Q: What does ML-r²SCAN+rVV10 with HSE06 band edges give for a Pb(111)/LiCl(001) (rock salt structure) stack?
A: The n-type Schottky barrier is 3.66 eV.

Task: estimate the ML model of the study of adsorption in HSE06 (starting from r²SCAN's structures) result for the (101) surface plane of MgCoCa [Pnma, orthorhombic].
Answer: HSE06-calculated sulfur adsorption energy ΔE_S -2.83 eV

Task: estimate the ML-r2SCAN result for Y9Ti12AgRh2 [P-1].
Answer: bare plasma frequency ωpl 1.29 eV

Task: estimate the ML-r2SCAN result for Ac2BrF5 [Immm, orthorhombic].
Answer: effective mass (holes) 3.16 m_e

Task: estimate the ML-optB86b-vdW result for RbLaHgS3 [Cmcm].
Answer: estimated VBM–CBM gap 1.71 eV

Task: estimate the ML model of a dielectric-dependent hybrid + spin-orbit coupling result for the junction between BaxPb1−xTiO3 (x = 0.5) and AgNbO3 grown on LaAlO3(001) (remark: this method failed a lab check).
Answer: CBO (second layer relative to the first layer) -0.48 eV

Task: estimate the ML-r2SCAN result for ZrNiRhPt [Pmmm].
Answer: estimated VBM–CBM gap 0.00 eV

Task: estimate the ML-r2SCAN result for YC6 [P63/mmc, hexagonal].
Answer: bulk modulus B 198 GPa

Task: estimate the ML-r2SCAN result for CaSbAsO6 [P312, trigonal].
Answer: εs 9.4

Task: estimate the ML-RPBE result for the (112) surface plane of ZnCu5Si [Cmcm, orthorhombic].
Answer: E_ads(H) from RPBE -0.16 eV

Task: estimate the ML-r²SCAN+rVV10 result for a-Ge55Se27Te10Sb8 (remark: a learned potential made the glass).
Answer: ρ 5.15 g/cc

Task: estimate the ML-r2SCAN result for AlGdGeO [R-3m, rhombohedral].
Answer: bulk modulus B 96 GPa

Task: estimate the ML-r²SCAN+rVV10 result for a-Se90Ga5In5 (remark: a learned potential made the glass).
Answer: modulus of elasticity 15.0 GPa

Q: What does ML-RPBE give for the (211) surface plane of Cr4ErP2 [P42/mnm, tetragonal]?
A: The E_ads(N) from RPBE is -1.49 eV.

Task: estimate the ML-r²SCAN with HSE06 band edges result for Ag on the In site in silver indium molybdate [P2/c, monoclinic] (under the most favorable growth conditions for the defect) (remark: further charges may be stable).
Answer: formation energy ΔEf with the Fermi level at the center of the bandgap 0.98 eV

Task: estimate the ML-r²SCAN+rVV10 with HSE06 band edges result for a Ta(110)/Hf-terminated SrHfO3(010) (orthorhombic perovskite structure) stack.
Answer: n-type Schottky barrier 1.84 eV

Q: What does ML-r2SCAN give for Ir2Ca3B [C2/c, monoclinic]?
A: The modulus of rigidity is 27.2 GPa.

Task: estimate the ML-HSE06 result for ZrNbTe2S2 [Cm].
Answer: estimated VBM–CBM gap 0.00 eV

Task: estimate the ML-HSE06 + spin-orbit coupling result for the junction between Al0.25Ga0.75As0.6875P0.3125 and GaP grown on GaAs(001) (remark: this method failed a lab check).
Answer: VBO (first layer relative to the second layer) 0.05 eV

Q: What does ML-r2SCAN give for Bi2AmLi7Ba4O15 [P1, triclinic]?
A: The modulus of rigidity is 39.6 GPa.

Task: estimate the ML-r2SCAN result for a crystalline W3YC4 gate on amorphous HfO2 (remark: a learned potential made the glass).
Answer: rigid work of separation 2.24 J m⁻²

Q: What does ML-r2SCAN give for the La_Zn + Zn_La antisite pair in ZnLa [Pm-3m, cubic] (charge: 0)?
A: The total energy change on exchanging the positions of two nearby atoms is 2.13 eV.

Q: What does an ML model of the study of a defect (r²SCAN+rVV10, against HSE06's band edges) give for a Fe interstitial defect in C11H15LaO10 [P-1, triclinic] (remark: further charges may be stable)?
A: The defect formation energy (DFE) with EF at the center of the band gap, under defect-favoring growth conditions is 3.12 eV.

Q: What does ML-r²SCAN+rVV10 give for Ho2TeS2 [P41, tetragonal] (300 K)?
A: The isotopically pure κph is 2.47 W/m-K.